Calculated results with some random noise added

We ran approximate HSE06 on the Sn_Hf-Sn_Hf pair in monoclinic HfO2 (P21/c) and found that its transition level above valence band (0/-2) is 3.95 eV.